ML-r²SCAN gives a (111)-oriented Ti<sub>2</sub>Ni<sub>9</sub>Ga surface (space group P4/mmm) a WF of 4.61 eV.
ML-r²SCAN predicts that the (015) surface of MnV2B4 (space group Immm) has a WF of 4.60 eV.